ML estimates for known or invented materials (not calculations):

crystal & functional & remark & average cation coordination number \\
\hline
a-Si–B–Sr–Ge–O (23.6 at.% Si, 6.8 at.% B, 3.9 at.% Sr, 1.4 at.% Ge and 64.2 at.% O) & ML-r2SCAN+rVV10 & a learned potential made the glass & 4.10 \\
a-Hf–Al–O–N (40.3 at.% Hf, 2.1 at.% Al, 5.2 at.% O and 52.4 at.% N) & ML-r2SCAN+rVV10 & a learned potential made the glass & 5.50 \\